Calculated results with some random noise added

m-HfO2, H–vacancy complex (H_{i}–V_{O}) by approximate DFT-HSE06 (remark: the atom fills the vacancy) → binding energy (positive if they attract) (Fermi level at mid-gap) 1.29 eV